SiB3(110)/ZrS3(001) heterojunction
functional: ML-r2SCAN+rVV10 with HSE06 band edges
valence band offset E_v(SiB3) − E_v(ZrS3): 0.55 eV

Fm-3m NiO(100) on P-1 HfZrO4(001) [baddeleyite (001)]
functional: ML-r2SCAN+rVV10 with HSE06 band edges
valence band offset E_v(NiO) − E_v(HfZrO4): 1.30 eV

Cu2CdGeTe4(001)/Cs2S(001) heterojunction, coincidence cell 2
functional: ML-r2SCAN+rVV10 with HSE06 band edges
valence band offset E_v(Cu2CdGeTe4) − E_v(Cs2S): 0.50 eV

SrTa2O6(001)/monoclinic BiVO4(010) heterojunction
functional: ML-r2SCAN+rVV10 with HSE06 band edges
valence band offset E_v(SrTa2O6) − E_v(BiVO4): -0.58 eV

As2Te3(100)/CuBr(110) heterojunction, coincidence cell 2
functional: ML-r2SCAN+rVV10 with HSE06 band edges
valence band offset E_v(As2Te3) − E_v(CuBr): 0.25 eV

Ba2ZnAs2(010)/ZnRh2O4(100) heterojunction
functional: ML-r2SCAN+rVV10 with HSE06 band edges
valence band offset E_v(Ba2ZnAs2) − E_v(ZnRh2O4): 1.06 eV

P21/m PbTi3O7(001) on P4/nmm BiOBr(001)
functional: ML-r2SCAN+rVV10 with HSE06 band edges
valence band offset E_v(PbTi3O7) − E_v(BiOBr): 1.11 eV

BaMoO4(101)/La2SiO5(010) heterojunction
functional: ML-r2SCAN+rVV10 with HSE06 band edges
valence band offset E_v(BaMoO4) − E_v(La2SiO5): -0.89 eV

SnS2(0001)/BaAgSb(11-20) heterojunction
functional: ML-r2SCAN+rVV10 with HSE06 band edges
valence band offset E_v(SnS2) − E_v(BaAgSb): -2.18 eV

LaNbO4(110)/CdZnTe2(100) [zincblende (110)] heterojunction
functional: ML-r2SCAN+rVV10 with HSE06 band edges
valence band offset E_v(LaNbO4) − E_v(CdZnTe2): -2.03 eV

RbLuO2(0001)/Si(110) heterojunction
functional: ML-r2SCAN+rVV10 with HSE06 band edges
valence band offset E_v(RbLuO2) − E_v(Si): -0.31 eV

NaBr(100)/AlP(100) heterojunction
functional: ML-r2SCAN+rVV10 with HSE06 band edges
valence band offset E_v(NaBr) − E_v(AlP): -2.40 eV

Ca2V2O7(001)/CaNb2O6(010) heterojunction
functional: ML-r2SCAN+rVV10 with HSE06 band edges
valence band offset E_v(Ca2V2O7) − E_v(CaNb2O6): 0.13 eV

triclinic HfZrO4(101) [baddeleyite (-101)]/Ba3P14(011) heterojunction
functional: ML-r2SCAN+rVV10 with HSE06 band edges
valence band offset E_v(HfZrO4) − E_v(Ba3P14): -2.12 eV

GeSe(100)/V2O5(001) heterojunction
functional: ML-r2SCAN+rVV10 with HSE06 band edges
valence band offset E_v(GeSe) − E_v(V2O5): 2.26 eV

SiC2N4(111)/Si(110) heterojunction
functional: ML-r2SCAN+rVV10 with HSE06 band edges
valence band offset E_v(SiC2N4) − E_v(Si): -2.25 eV

Na2PtO2(001)/ZnSnP2(110) heterojunction
functional: ML-r2SCAN+rVV10 with HSE06 band edges
valence band offset E_v(Na2PtO2) − E_v(ZnSnP2): 0.28 eV

I4/mmm Ba2PbO4(001) on Ibam SiS2(010)
functional: ML-r2SCAN+rVV10 with HSE06 band edges
valence band offset E_v(Ba2PbO4) − E_v(SiS2): 1.90 eV

AlN(10-10)/NaLuS2(10-14) heterojunction
functional: ML-r2SCAN+rVV10 with HSE06 band edges
valence band offset E_v(AlN) − E_v(NaLuS2): -0.62 eV

BaH2(100)/PbSb2O6(10-12) heterojunction
functional: ML-r2SCAN+rVV10 with HSE06 band edges
valence band offset E_v(BaH2) − E_v(PbSb2O6): 0.95 eV

NdAlO3(10-11)/cubic GaN(110) heterojunction
functional: ML-r2SCAN+rVV10 with HSE06 band edges
remark: 4f levels left out
valence band offset E_v(NdAlO3) − E_v(GaN): -1.89 eV

InP(110)/Sr2PBr(10-14) (R-3m) heterojunction
functional: ML-r2SCAN+rVV10 with HSE06 band edges
valence band offset E_v(InP) − E_v(Sr2PBr): 0.05 eV

Fm-3m KF(100) on P4/nmm PbBrF(001)
functional: ML-r2SCAN+rVV10 with HSE06 band edges
valence band offset E_v(KF) − E_v(PbBrF): -0.13 eV

Bi2Te2S(0001)/GeSb2Te4(0001) heterojunction, coincidence cell 2
functional: ML-r2SCAN+rVV10 with HSE06 band edges
valence band offset E_v(Bi2Te2S) − E_v(GeSb2Te4): -0.68 eV

AlInAs2(100) [zincblende (110)]/TiO2(100) (P42/mnm) heterojunction
functional: ML-r2SCAN+rVV10 with HSE06 band edges
valence band offset E_v(AlInAs2) − E_v(TiO2): 2.75 eV

Pnma Tl2BeF4(011) on R-3m TlBiS2(01-12)
functional: ML-r2SCAN+rVV10 with HSE06 band edges
valence band offset E_v(Tl2BeF4) − E_v(TlBiS2): -2.43 eV

Ba3As2O8(01-12)/TeO2(101) heterojunction
functional: ML-r2SCAN+rVV10 with HSE06 band edges
valence band offset E_v(Ba3As2O8) − E_v(TeO2): -0.65 eV

ScAlN2(010) [wurtzite (10-10)]/BeSe(100) heterojunction
functional: ML-r2SCAN+rVV10 with HSE06 band edges
valence band offset E_v(ScAlN2) − E_v(BeSe): -1.19 eV

Pnma Cs2S(100) on P42/nmc ZrO2(001)
functional: ML-r2SCAN+rVV10 with HSE06 band edges
valence band offset E_v(Cs2S) − E_v(ZrO2): 4.63 eV

BaZrO3(110)/InS(101) heterojunction
functional: ML-r2SCAN+rVV10 with HSE06 band edges
valence band offset E_v(BaZrO3) − E_v(InS): -2.09 eV

Ag2BaSnSe4(100)/RbSmO2(10-14) heterojunction
functional: ML-r2SCAN+rVV10 with HSE06 band edges
remark: 4f levels left out
valence band offset E_v(Ag2BaSnSe4) − E_v(RbSmO2): 1.19 eV

Ag2BaS2(0001)/Cu2GeS3(010) heterojunction
functional: ML-r2SCAN+rVV10 with HSE06 band edges
valence band offset E_v(Ag2BaS2) − E_v(Cu2GeS3): -0.45 eV